Calculated results with some random noise added

4H-SiC (P63mc), 1NN complex of the As-on-Si substitution with an empty Si lattice site | approximate HSE06 (remark: As_Si–v_Si(+1) can rearrange into a lower defect; As_Si–v_Si(0) can rearrange into a lower defect; As_Si–v_Si can rearrange into a lower defect) | location of ε(+1/0) above the valence band edge: 1.42 eV
α-quartz SiO2, B on the Si sublattice and the Li_i defect side by side | approximate HSE06 | position of the +1/0 level above the VBM: 0.96 eV
monoclinic ZrO2, one F atom in an interstitial position next to La substituting for Zr | approximate HSE06 (remark: the host may rearrange around La_Zr–F_i(0)) | transition level above valence band (0/-2): 2.28 eV
wurtzite BeO, lithium on the beryllium site beside a F_O substitution | approximate HSE06 | 0/-2 thermodynamic level (from VBM): 7.88 eV
wurtzite GaN, nearest-neighbor pair of the Ga vacancy and In in place of one Ga atom | approximate HSE06 (remark: In_Ga–v_Ga can rearrange into a lower defect) | 0/-1 ionization level above the VBM: 1.88 eV
cubic GaAs, Te at an As site next to a vacancy on the As site | approximate HSE06 (remark: the host may rearrange around Te_As–v_As(0); Te_As–v_As can rearrange into a lower defect) | transition level above valence band (+2/0): 1.17 eV
Hf0.5Zr0.5O2 in hafnia's polar orthorhombic form, with Hf and Zr in alternate (001) planes, Al replacing a Hf atom next to a Sc atom occupying a Hf site | approximate HSE06 (remark: the host may rearrange around Al_Hf–Sc_Hf(+1); the host may rearrange around Al_Hf–Sc_Hf(0)) | energy of the +1/0 transition above the valence band top: 1 eV
zinc-blende SiGe, P substituting for Ge paired with a Ge vacancy, an ordered alloy | approximate HSE06 (remark: P_Ge–v_Ge(0) can rearrange into a lower defect; P_Ge–v_Ge(-1) can rearrange into a lower defect; the host may rearrange around P_Ge–v_Ge(-1); P_Ge–v_Ge can rearrange into a lower defect) | E(0/-1) − E_VBM: 0 eV